{"formula": "Ag2SiSeS2", "sg": "Imm2", "xc": "ML-r2SCAN", "K0 [GPa]": 58}
{"formula": "Ra2AmSbO6", "sg": "R-3m", "xc": "ML-r2SCAN", "remark": "without LO-TO splitting", "highest phonon wavenumber at q = 0 (without LO–TO splitting) [cm-1]": 693}